# Predictions of a model fitted to DFT for possibly hypothetical materials

| Crystal | Space group | Case | Theory | Remark | Result |
|---|---|---|---|---|---|
| Zr3PdZn2 | No. 1 | - | ML-r2SCAN+rVV10 | - | shear elastic modulus 38.4 GPa |
| Ba5Ta3O12F | P63/m | - | ML-DFT-HSE06 | - | high-frequency dielectric constant 3.15 |
| Si(SnN2)2 | No. 224 | single Sn ↔ N site swap, charge: 0 | ML-DFT-r2SCAN | - | formation energy of a close antisite pair 9.08 eV |
| fcc Pt(111)/L-Mg2NF(001), coincidence cell 3 | - | - | ML-r2SCAN+rVV10 | this method failed a lab check | work of separation 1.75 J/m2 |